Formula, Space group, Theory, Bulk modulus [GPa]
Ca4Lu4S11, "Pm, no. 6", ML-r2SCAN, 64